# Neural-network predictions for known or invented materials (not calculations)

non-crystalline (SiO2)0.551(La2O3)0.239(Al2O3)0.21 / ML-r2SCAN meta-GGA (remark: a learned potential made the glass) / static dielectric constant 11.6